Machine-learning estimates, not calculations

Crystal & Method & Remark & Work of separation [J/m²] \\
\hline
I4/mmm Pa(110) on R-3m Ti5Al2C3(0001) & ML-r2SCAN+rVV10 & - & 3.54 \\
orthorhombic YAlO3(100) with a hexagonal MgTe(11-20) overlayer & ML-r2SCAN+rVV10 & - & 0.74 \\
P41212 Ti5Si4(001) on Im-3m V(110) & ML-r2SCAN+rVV10 & - & 3.97 \\
hexagonal MgB2(10-11) with a hexagonal Ta2AlC(0001) overlayer & ML-r2SCAN+rVV10 & - & 4.2 \\
orthorhombic CrB(021) with a hexagonal HfB2(0001) overlayer & ML-r2SCAN+rVV10 & - & 7.02 \\
cubic CsF(100) with a tetragonal NbP(001) overlayer & ML-r2SCAN+rVV10 & this method failed a lab check: work of separation & 0.64 \\
ε-Cu15Si4(100) with a cubic LaS(100) overlayer & ML-r2SCAN+rVV10 & - & 1.72 \\
Cmcm YGe(010) on Fm-3m Ca(110) & ML-r2SCAN+rVV10 & - & 1.46 \\
hexagonal TiSe(10-10) with a fcc Ni(100) overlayer & ML-r2SCAN+rVV10 & - & 3.12 \\
AuCu3-type TmIn3(100) with a cubic ZrRu(110) overlayer & ML-r2SCAN+rVV10 & - & 2.93 \\
spinel ZnRh2O4(100) with a fcc Pd(100) overlayer & ML-r2SCAN+rVV10 & this method failed a lab check: work of separation & 2.14 \\
P-3m1 Sb2Te(0001) on Pm-3n Nb3Ge(111) & ML-r2SCAN+rVV10 & - & 2.51 \\
tetragonal TlInSe2(110) with a trigonal NiTe2(0001) overlayer & ML-r2SCAN+rVV10 & this method failed a lab check: work of separation & 0.36 \\
anti-ThCr2Si2-type Gd2BiO2(001) with a cubic Nb3Ge(100) overlayer & ML-r2SCAN+rVV10 & - & 2.95 \\
P63/mmc Nb2GaC(0001) on Fd-3m NdMg2(111) & ML-r2SCAN+rVV10 & - & 3.11 \\
L-Mg2NF(100) with a TiSi2(001) [Fddd] overlayer & ML-r2SCAN+rVV10 & this method failed a lab check: work of separation & 1.54 \\
tetragonal TaO2(100) with a hexagonal Hf3Al3C5(0001) overlayer & ML-r2SCAN+rVV10 & - & 2.67 \\
rhombohedral RbHoS2(0001) with a MAX-phase V2GaC(0001) overlayer & ML-r2SCAN+rVV10 & this method failed a lab check: work of separation & 0.4 \\
tetragonal SnO2(110) with a rhombohedral InF3(11-20) overlayer & ML-r2SCAN+rVV10 & - & 1.59 \\
hexagonal NbN(10-11) with an orthorhombic TiGe2(111) overlayer & ML-r2SCAN+rVV10 & - & 2.91 \\
orthorhombic SrSi6N8(110) with a γ-Li3PO4(110) overlayer & ML-r2SCAN+rVV10 & - & 1.58 \\
orthorhombic Sb2Se3(100) with a tetragonal LaOF(100) overlayer & ML-r2SCAN+rVV10 & - & 0.43 \\
MoN(0001) (δ-MoN structure)/Mo(110) interface & ML-r2SCAN+rVV10 & this method has passed no lab check, and failed one on pairs that react & 4.9 \\
orthorhombic Ru4Si3(001) with a cementite-type Cr3C(001) overlayer & ML-r2SCAN+rVV10 & - & 5.05 \\